formula	symmetry	system	functional	remark	result
amorphous As40Ge27S33	-	-	ML-r²SCAN	a learned potential made the glass	static relative permittivity 12.8
monoclinic C2H4CdCl2N4	P21/c, #14	-	ML-r2SCAN+rVV10	-	m_h* 4.5 m0
HfTeS4 (2L)	-	-	ML-r2SCAN+rVV10	this method failed a lab check	W_sep 0.256 J/m^2
Fe2P-type Pd2Si(10-10)/cubic AlP(100) stack	-	-	ML-r2SCAN+rVV10	this method failed a lab check	ideal work of separation 2.27 J/m^2
amorphous As15Si16Te69	-	-	ML-r2SCAN+D3	a learned potential made the glass	formation energy 0.07 eV/atom
Pb2ZrTiO6	P4mm	Nb on Zr's site	ML-HSE06	further charges may be stable	donor level (+1/0) above E_v 2.98 eV
(0001) hexagonal Ba2NiZn surface	P63/mmc, #194	-	ML-RPBE	-	RPBE-calculated oxygen adsorption energy ΔE_O* -1.75 eV
CuInGeS4	I-4	Mg on In's site, in the growth that favours it most	ML-r2SCAN with HSE06 band edges	further charges may be stable	formation energy with the Fermi level at midgap 0.38 eV
TaRu/InAlAs2(110) Schottky contact	-	-	ML-r²SCAN	-	specific interface energy γ_i 0.55 J/m^2
trigonal MgTa2O6 (magnesium ditantalate)	P-31m, #162	substitutional F impurity at the O site	an ML model of the study of a defect (r2SCAN, against HSE06's band edges)	further charges may be stable	mid-gap defect formation energy in the most favourable chemical-potential limit -0.88 eV
orthorhombic TaMnAl2Pd17	Pnma, #62	-	ML-r²SCAN	-	Drude plasma frequency 3.24 eV
BaSi/ZnO(000-1) Schottky contact	-	-	ML-r2SCAN with HSE06 band edges	this method failed a lab check	Φ_Bn 0.03 eV